ML estimates for possibly hypothetical materials (not calculations).

- C18H16N2Cu2 in P-1: ML-r²SCAN+rVV10 effective hole mass 6.9 mₑ
- Fe2OF3 in Cm: ML-r²SCAN+U and HSE06 high-frequency dielectric constant 3.40
- CrRb2O4 in Pnma, (101) slab, from the bulk band edges: ML-hybrid DFT (HSE06) ionization energy 7.07 eV
- P42/mnm GeO2(110) on Cmcm AgCuS(100): ML-r²SCAN+rVV10 with HSE06 band edges valence band step from AgCuS to GeO2 -3.16 eV
- CoFeAs6O18 in Cc, (010) slab: ML-r²SCAN+U surface energy per unit area 0.92 J/m^2
- amorphous Hf0.33Te0.25S0.42: ML-r²SCAN+rVV10 (remark: a learned potential made the glass) formation energy relative to the pure elements -1.20 eV per atom
- Li2MgSnS4 in I-4, at 300 K: ML-r²SCAN+rVV10 lattice thermal conductivity κ_pure of isotopically pure material 8.5 W/m·K
- BiHgNa3 in R3m: ML-hybrid DFT (HSE06) predicted band-gap energy 0.20 eV
- Mo9Ge in Pnma, (001) surface: ML-RPBE ΔE_H (RPBE) -0.49 eV
- Sn8Be7Zn16SrTe32 in P-4: ML-HSEsol predicted band-gap energy 0.80 eV
- Pnma CoB(001) on P63mc CdSe(0001)A: ML-r²SCAN+rVV10 with HSE06 band edges (remark: this method failed a lab check) n-type Schottky barrier 0.15 eV
- ZnC2O4 in P-1, (012) slab, from the bulk band edges: ML-DFT (r2SCAN) ionization energy 7.82 eV
- Ir(111)/Ga-terminated Ti2GaC(0001) interface: ML-r²SCAN+rVV10 (remark: this method failed a lab check) ideal work of separation (W_sep) 4.33 J/m^2
- CuTm6La2Si3S19 in Amm2, temperature: 300: ML-DFT (r2SCAN) mean κ_lat at 300 K with no phonon–isotope scattering (r2SCAN phonon BTE) 1.10 W/m·K
- junction between Si1−xGex (x = 0.625) and Si1−xGex (x = 0.25) (substrate: Ge(001)): ML-HSE06 + spin-orbit coupling (remark: this method failed a lab check) conduction band step from Si0.375Ge0.625 to Si0.75Ge0.25 -0.36 eV
- amorphous Al0.43La0.36Ti0.21O1.605: ML-DFT (r2SCAN) (remark: a learned potential made the glass) ε_s 17.4
- NiCs2Br6 in Fm-3m: ML-r²SCAN+U (remark: without LO-TO splitting) ω_max(Γ) 243 cm-1
- Li2S(110) [Fm-3m] grown on CuInSe2(103) [I-42d]: ML-r²SCAN+rVV10 (remark: this method failed a lab check) separation work 0.80 J/m^2
- CeLiNaSe3 in P21/m: ML-r²SCAN+rVV10 effective hole mass 2.77 mₑ
- In(101)/LaGaO3(010) interface: ML-r²SCAN+rVV10 with HSE06 band edges n-type Schottky barrier 2.39 eV
- ZrGa3MgN5 in R3m, antisite gallium on the zirconium sublattice, in the growth that favours it most: ML-r²SCAN with HSE06 band edges (remark: further charges may be stable) formation energy (E_F = E_g/2) 0.91 eV
- junction between In0.6875Al0.125Ga0.1875As and AlxGa1−xAs (x = 0.0625) (substrate: InAs(110)): ML-HSE06 + spin-orbit coupling (remark: this method failed a lab check) valence band step from Al0.0625Ga0.9375As to In0.6875Al0.125Ga0.1875As -0.24 eV
- Ag(111)/Hf-terminated HfB2(0001) interface: ML-r²SCAN+rVV10 (remark: this method failed a lab check) ideal work of separation (W_sep) 3.31 J/m^2
- Ag3CeBr7 in Cm: ML-DFT (r2SCAN) effective hole mass 3.01 mₑ